These calculated values have been blurred a little, so none is exact

At the approximate HSE06 hybrid DFT level, the Ga_Si–Si_C center in 4H-carborundum (P63mc) (remark: Ga_Si–Si_C can rearrange into a lower defect) shows a binding energy (positive if they attract) (between neutral defects) of 0.62 eV.
According to approximate HSE06 hybrid DFT, the B_Si–V_N center in sinoite (disilicon dinitride oxide) (remark: B_Si–v_N(+2) can rearrange into a lower defect; B_Si–v_N can rearrange into a lower defect; v_N can rearrange into a lower defect) has a binding energy (positive if they attract) (B_Si(+1) + v_N(+1) → B_Si–v_N(+2)) of 3.54 eV.
At the approximate HSE06 hybrid DFT level, C on O's site next to Ca on Hf's site in monoclinic HfO2 (P21/c) (remark: the host may rearrange around C_O–Ca_Hf(+1)) shows a binding energy (positive if they attract) (C_O(+3) + Ca_Hf(-2) → C_O–Ca_Hf(+1)) of 2.02 eV.
According to approximate HSE06 hybrid DFT, the N_O–Si_Ga center in β-gallia (C2/m) has a binding energy (positive if they attract) (N_O(0) + Si_Ga(+1) → N_O–Si_Ga(+1)) of -0.13 eV.
According to approximate HSE06 hybrid DFT, the Bi_Si–Cl_i center in elemental silicon has a binding energy (positive if they attract) (Bi_Si(0) + Cl_i(0) → Bi_Si–Cl_i(0)) of 0.88 eV.
At the approximate HSE06 hybrid DFT level, S on O's site next to interstitial K in alpha-quartz SiO2 (P3221) (remark: S_O–K_i(+2) is lower with its parts further apart; S_O(+2) may not be converged; the host may rearrange around S_O(+2)) shows a binding energy (positive if they attract) (Fermi level at the valence band's top) of -1.44 eV.
According to approximate HSE06 hybrid DFT, the O_i–O_i center in monoclinic zirconium oxide has a binding energy (positive if they attract) (O_i(-2) + O_i(-2) → O_i–O_i(-4)) of -0.3 eV.
According to approximate HSE06 hybrid DFT, the Ge_C–H_i center in cubic diamond (carbon) has a binding energy (positive if they attract) (Ge_C(0) + H_i(-1) → Ge_C–H_i(-1)) of -0.57 eV.
According to approximate HSE06 hybrid DFT, La on Zr's site next to W on Hf's site in HfZrO4 (Pc) (an ordered alloy) (remark: La_Zr–W_Hf(-7) may not be converged; some electrons of La_Zr–W_Hf(-7) may be the host's own; the host may rearrange around La_Zr–W_Hf(-7); some electrons of W_Hf(-6) may be the host's own; W_Hf(-6) may not be converged; the host may rearrange around W_Hf(-6)) has a binding energy (positive if they attract) (La_Zr(-1) + W_Hf(-6) → La_Zr–W_Hf(-7)) of 0.25 eV.
At the approximate HSE06 hybrid DFT level, Na on Zn's site next to Si on Zn's site in wurtzite ZnO (P63mc) (remark: a level of Na_Zn may be missing) shows a binding energy (positive if they attract) (between neutral defects) of 2.98 eV.
According to approximate HSE06 hybrid DFT, the Ga_Al–V_Al center in theta-aluminium oxide (C2/m) has a binding energy (positive if they attract) (Ga_Al(0) + v_Al(0) → Ga_Al–v_Al(0)) of 0.04 eV.
According to approximate HSE06 hybrid DFT, Ga on As's site next to Se on As's site in zinc-blende GaAs (F-43m) has a binding energy (positive if they attract) (Ga_As(-1) + Se_As(+1) → Ga_As–Se_As(0)) of 0.41 eV.
At the approximate HSE06 hybrid DFT level, B on Ge's site next to interstitial F in diamond-cubic Ge (Fd-3m) shows a binding energy (positive if they attract) (B_Ge(-1) + F_i(+1) → B_Ge–F_i(0)) of 0.86 eV.
According to approximate HSE06 hybrid DFT, the Si_As–H_i center in cubic boron monoarsenide (F-43m) has a binding energy (positive if they attract) (Fermi level at mid-gap) of 1.54 eV.
At the approximate HSE06 hybrid DFT level, the Si_La–Sr_La center in A-type lanthanum(III) oxide shows a binding energy (positive if they attract) (Si_La(+1) + Sr_La(0) → Si_La–Sr_La(+1)) of 0.3 eV.
At the approximate HSE06 hybrid DFT level, the N_O–N_O center in α-quartz germanium oxide (remark: the host may rearrange around N_O–N_O(+2)) shows a binding energy (positive if they attract) (N_O(+1) + N_O(+1) → N_O–N_O(+2)) of 3.52 eV.
According to approximate HSE06 hybrid DFT, the C_N–Ge_Ga center in gallium(III) nitride has a binding energy (positive if they attract) (C_N(0) + Ge_Ga(+1) → C_N–Ge_Ga(+1)) of 0.56 eV.
At the approximate HSE06 hybrid DFT level, the C_B–S_N center in c-boron nitride (remark: C_B–S_N(0) can rearrange into a lower defect; C_B–S_N can rearrange into a lower defect) shows a binding energy (positive if they attract) (between neutral defects) of 2.58 eV.
At the approximate HSE06 hybrid DFT level, the C_N–V_N center in aluminium nitride shows a binding energy (positive if they attract) (C_N(-1) + v_N(0) → C_N–v_N(-1)) of 0.53 eV.
According to approximate HSE06 hybrid DFT, B on Ge's site next to Sn on Ge's site in zinc-blende SiGe (F-43m) (an ordered alloy) (remark: B_Ge–Sn_Ge(-1) can rearrange into a lower defect; Sn_Ge(0) can rearrange into a lower defect) has a binding energy (positive if they attract) (Fermi level at the valence band's top) of 0.28 eV.
At the approximate HSE06 hybrid DFT level, Ge on Si's site next to Hf on Si's site in β-Si3N4 (P63/m) shows a binding energy (positive if they attract) (Ge_Si(-2) + Hf_Si(0) → Ge_Si–Hf_Si(-2)) of 1.11 eV.
According to approximate HSE06 hybrid DFT, the Cl_Se–Ta_W center in 2H-tungsten(IV) selenide has a binding energy (positive if they attract) (between neutral defects) of 2.16 eV.
At the approximate HSE06 hybrid DFT level, the V_O–V_O center in hafnium orthosilicate (I41/amd) shows a binding energy (positive if they attract) (between neutral defects) of -0.07 eV.
According to approximate HSE06 hybrid DFT, the Se_P–V_P center in indium(III) phosphide has a binding energy (positive if they attract) (Se_P(+1) + v_P(+1) → Se_P–v_P(+2)) of -0.18 eV.